Estimates from a network trained on simulations for materials that may not exist

| compound | symmetry | case | functional | remark | result |
|---|---|---|---|---|---|
| ZrTi5PdC4 | P4/mmm | - | ML-r2SCAN meta-GGA | - | shear modulus 112 GPa |
| In(101) (I4/mmm) on KN3(112) (I4/mcm) | - | - | ML-r²SCAN+rVV10 with HSE06 band edges | this method failed a lab check | n-type barrier height 2.7 eV |
| AgCdSeI | P3m1 | - | ML-r²SCAN+rVV10 | - | estimated band-gap energy 1.0 eV |
| Ir4NiSi2 | Pm | (112) surface | ML-r2SCAN meta-GGA | - | surface energy 2.2 J/m2 |
| Li3PO4(110) (lithiophosphate structure)/CuAu(101) interface | - | - | ML-r²SCAN+rVV10 with HSE06 band edges | - | n-type barrier height 5.0 eV |
| zirconium hafnium titanium oxynitride glass (Zr0.46Hf0.45Ti0.09O0.8N0.8) | - | - | ML-r2SCAN meta-GGA | a learned potential made the glass | static k value 28 |
| hafnium aluminum barium oxynitride glass (Hf0.65Al0.21Ba0.14O0.719N0.691) | - | - | ML-r²SCAN+rVV10 | a learned potential made the glass | formation energy per atom -2.6 eV per atom |
| SrPd2Ga(011) surface | Pnma | - | ML-r²SCAN+rVV10 | - | electron work function 2.5 eV |